Estimates from a network trained on simulations for possibly hypothetical materials (not calculations):

* hexagonal titanium(0001) deposited on rhombohedral KPrTe2(10-14): ML-r²SCAN+rVV10 (remark: this method failed a lab check) W_sep 1.54 J m⁻²